Values estimated by a neural network for known or invented materials (not simulated directly):

Compound & Space group & Functional & Result \\
\hline
La₃Pd₂Zn₉ & Immm, orthorhombic & ML-r2SCAN, quasi-harmonic to first order & mean linear thermal expansion at 300 K by r2SCAN 17.2 10⁻⁶/K \\
LiTa₂S₆ & I4mm, tetragonal & ML-r2SCAN, quasi-harmonic to first order & mean linear thermal expansion at 300 K by r2SCAN 14.9 10⁻⁶/K \\
Ta₂Co₂₁B₆ & Fm-3m, cubic & ML-r2SCAN & mean linear thermal expansion at 300 K 9.9 ppm/K \\
Sr₃MgSi₃GePt₁₂ & P1, triclinic & ML-r2SCAN, quasi-harmonic to first order & mean linear thermal expansion at 300 K by r2SCAN 10.2 10⁻⁶/K \\
LuScO₂ & R-3m, rhombohedral & ML-r2SCAN, quasi-harmonic to first order & mean linear thermal expansion at 300 K by r2SCAN 6.0 10⁻⁶/K \\
zirconium(II) oxide & Pm-3m, cubic & ML-r2SCAN & mean linear thermal expansion at 300 K 9.7 ppm/K \\
CuMgO2 & R-3m & ML-r2SCAN, quasi-harmonic to first order & mean linear thermal expansion at 300 K by r2SCAN 9.6 10⁻⁶/K \\
La₂YPSO₅ & R-3m, rhombohedral & ML-r2SCAN & mean linear thermal expansion at 300 K 9.7 ppm/K \\
W₅Mo & P-3m1, trigonal & ML-r2SCAN+rVV10 & mean linear thermal expansion at 300 K 4.6 ppm/K \\
V15Si12Ni5 & C2/m & ML-r2SCAN, quasi-harmonic to first order & mean linear thermal expansion at 300 K by r2SCAN 8.3 10⁻⁶/K \\
LaAl₆ZnCu₆Ni₂ & P-3m1, trigonal & ML-r2SCAN, quasi-harmonic to first order & mean linear thermal expansion at 300 K by r2SCAN 13.2 10⁻⁶/K \\
Zr3Nb6BSb3C4 & C2/m & ML-r2SCAN, quasi-harmonic to first order & mean linear thermal expansion at 300 K by r2SCAN 6.5 10⁻⁶/K \\
Gd₃GaO₆ & R-3, rhombohedral & ML-r2SCAN, quasi-harmonic to first order & mean linear thermal expansion at 300 K by r2SCAN 7.3 10⁻⁶/K \\
BLuO₃ & Pnma, orthorhombic & ML-r2SCAN & mean linear thermal expansion at 300 K 6.5 ppm/K \\
Rb₂HgCdF₆ & Fm-3m, cubic & ML-r2SCAN, quasi-harmonic to first order & mean linear thermal expansion at 300 K by r2SCAN 12.5 10⁻⁶/K \\
tetragonal molybdenum monoboride & - & ML-r2SCAN & mean linear thermal expansion at 300 K 5.5 ppm/K \\